{"compound": "Mo₅Si₃(100) with a V₃B₄(001) overlayer", "method": "ML-r2SCAN+rVV10", "remark": "this method failed a lab check", "work of separation [J/m²]": 4.73}
{"compound": "TiZr₈", "space_group": "I4/mmm", "system": "(110) slab", "method": "ML-DFT-r2SCAN", "adsorption energy of OH by r2SCAN [eV]": -2.55}